Estimates for ideal, clean interfaces

| formula | method | remark | interface separation energy [J/m2] |
|---|---|---|---|
| hexagonal Ti (10-11) with a fcc Pd (111) overlayer | ML-estimated r2SCAN+rVV10 | - | 5.51 |
| cubic BaS (100) with an orthorhombic BaCl2 (001) overlayer | ML-estimated r2SCAN+rVV10 | - | 0.46 |
| α-Ti3SiC2 (0001) with an orthorhombic Cu3Sn (001) overlayer | ML-estimated r2SCAN+rVV10 | - | 3.52 |
| fluorite CaF2 (110) with a cubic TiIr3 (110) overlayer | ML-estimated r2SCAN+rVV10 | this method failed a lab check: work of separation | 1.22 |